Task: estimate the ML-DFT-r2SCAN result for the (010) surface of RhGeO4 (Cmmm).
Answer: surface energy 0.93 J/m^2

Q: What does ML-DFT-r2SCAN give for Au2MgSn2(0 0 1) (#59)?
A: The surface energy is 0.66 J/m^2.

Q: What does ML-DFT-PBEsol give for the (11-22) surface of Sc5OsCu3 (P63/mcm)?
A: The surface energy is 1.47 J/m^2.

Q: What does ML-DFT-r2SCAN give for CoIrP4(0 1 0) (#61)?
A: The surface energy is 1.72 J/m^2.